Estimates, from a fitted model

# ML-estimated lattice constant a [Å]; ML-estimated volume per atom [Å³ per atom]; ML-estimated Debye temperature [K]; ML-estimated thermal conductivity k [W/(m K)]
Cs2RbVF6 [No. 225] is 9.15 19.60 230 1.0
Rb0.8Fe0.576Ge1.024SeS [No. 87] is 8.02 26.8 190 1.0
SrTi0.96Zr0.04O3 [No. 221] is 3.926 11.95 520 9
Mn3V2Ti3O12 [Ia-3d] is 9.78 11.03 520 3.2
Eu2TeSe2 [No. 139] is 4.770 28.3 180 2.0
Ta2GeN [No. 194] is 3.160 13.54 340 27
SrO4B [P6/mmm] is 5.604 12.43 400 2.9
La2NdP2 [I4/mmm] is 4.706 27.6 250 10
Tb3MgSn [No. 221] is 5.795 28.4 220 2.0
Na2CoCuC6N6 [No. 225] is 9.40 15.96 290 2.2
Cr0.6W0.4 [No. 229] is 3.037 13.37 480 90
Cu2EuAl2 [No. 139] is 4.467 18.51 290 34
AgTl2Se3Br [No. 227] is 10.17 28.0 130 0.29
CeB0.0042S0.2O1.8 [No. 225] is 8.00 15.16 390 3.1
Ba4TaNi0.6Mg2.4O12 [No. 166] is 6.41 13.35 420 2.6
Hg2Ni [P4/mmm] is 4.143 18.62 180 51
CoBi [No. 194] is 3.903 18.53 250 17
Ca3Al8Pt4 [Fm-3m] is 7.37 18.53 300 35
Cr0.9Re0.1O2 [No. 136] is 4.564 9.73 660 9
Ti2GeN4 [Fd-3m] is 8.31 10.26 740 7.8
RbCdCl0.25Br2.75 [No. 194] is 7.96 32.0 140 0.46
Yb0.92Tb0.08C [Fm-3m] is 7.25 16.06 270 6.0
SrTi0.87Nb0.13O3 [No. 140] is 4.560 12.00 510 4.5
Ti4.952Si2.592Ge0.288In0.168 [No. 193] is 7.59 15.75 530 10
AlCPt3 [Pm-3m] is 3.850 13.25 240 11
Ce0.94Bi0.06Co1.85As2 [No. 139] is 4.084 16.84 310 3.9
CaHBrO [No. 186] is 3.971 17.60 260 3.1
EuTi2Ga4 [No. 139] is 7.50 18.43 330 9
C2CaCuO6 [R-3] is 5.198 10.80 490 4.1
Sn1.84Co3In0.16S2 [R-3m] is 5.475 15.70 340 2.1
Eu2MnGe2Te0.84S5.16O [No. 113] is 9.84 24.1 230 1.1
Sc5Co17.48Ni1.52P12 [No. 189] is 7.87 12.05 510 3.9